Surrogate-model predictions

beta-Ga2O3 in C2/m, Re on Ga's site next to Zn on Ga's site; surrogate hybrid DFT (HSE06); association energy ((Re_Ga–Zn_Ga)⁺¹ from Re_Ga⁺² + Zn_Ga⁻¹, energy released on pairing): 0.92 eV